Predictions of a model fitted to DFT for real and hypothetical materials (not simulated directly)

Q: What does ML-r²SCAN give for K3Ba2In3Sn4Cl24 (space group P1)?
A: The r2SCAN gap without the coupling is 3.06 eV.

Q: What does ML-r²SCAN give for ordered PtSe0.5S0.5 (space group P21/m)?
A: The r2SCAN gap without the coupling is 0.51 eV.